SrHfO3/BaHfxTi1−xO3 (x = 0.75) interface, (001) orientation, at the in-plane lattice constant of BaSnO3 / an ML model of a dielectric-dependent hybrid + spin-orbit coupling (remark: this method failed a lab check) / VBO (SrHfO3 relative to BaHf0.75Ti0.25O3): -0.30 eV
triclinic KRbCaMgF6 [#2] / ML-r2SCAN+U / formation enthalpy: -3.66 eV atom⁻¹
monoclinic TiSiGe14O32 [#12] / ML-r2SCAN / bulk modulus: 258 GPa
cubic Cd4O3Te [#215] / ML-r2SCAN / bulk modulus: 79 GPa
Na3As [P63/mmc], (0001) surface, from the bulk band edges / ML-r2SCAN / ionization energy: 2.76 eV
Ge8Se92 glass / ML-r2SCAN+D3 (remark: a learned potential made the glass) / energy of formation: 0.03 eV atom⁻¹
monoclinic Pd2IrTe6(001) slab [#12] / ML-r2SCAN / E_vac − E_F: 4.97 eV
amorphous Sn83Ti17 oxide / ML-r2SCAN+rVV10 (remark: a learned potential made the glass) / elastic modulus (E): 128 GPa
Si (110)–TiNi2Ga interface / ML-r2SCAN / energy per unit interface area: 0.32 J/m²
monolayer phosphorene on Y(0001) / ML-r2SCAN+rVV10 / unrelaxed interfacial cleavage energy: 3.87 J/m²
monoclinic MgAgAu4(001) slab [#12] / ML-r2SCAN / E_ads(H) from r2SCAN: 0.16 eV
orthorhombic BiEuCuS4 [#56] / ML-r2SCAN+U / formation enthalpy: -0.93 eV atom⁻¹